ML estimates for known or invented materials (not simulated directly):

formula & theory & ΔG_seg at grain boundaries [eV] \\
\hline
Ir with Tl in solid solution (750 K) & ML-DFT (r2SCAN) & -1.12 \\
Rh with Ti in solid solution (600 K) & ML-DFT (r2SCAN) & -0.16 \\
Pd with H in solid solution (650 K) & ML-DFT (r2SCAN) & -0.12 \\
Ti with As in solid solution (550 K) & ML-DFT (r2SCAN) & -0.47 \\
Ru with Ba in solid solution (800 K) & ML-DFT (r2SCAN) & -1.89 \\
Mo with Pd in solid solution (400 K) & ML-DFT (r2SCAN) & -1.21 \\
Ba in Rh at 850 K & ML-DFT (r2SCAN) & -2.13 \\
Mo with Se in solid solution (400 K) & ML-DFT (r2SCAN) & -1.53 \\